## Zr2TlB (space group P63/mmc, No. 194)
ML-r2SCAN results
DOS(EF): 0.503 per eV per atom